crystal	space group	theory	plasma frequency [eV]
lanthanum rhodium palladium silicide (La2RhPd4Si3)	No. 115	ML-DFT (r2SCAN)	3.75
intermetallic Sr3Au5	No. 63	ML-DFT (r2SCAN)	3.36
titanium carbide (Ti13C12)	No. 148	ML-DFT (r2SCAN)	2.96
Tl7Fe2Sb2Au21	Pmna	ML-DFT (r2SCAN)	3.27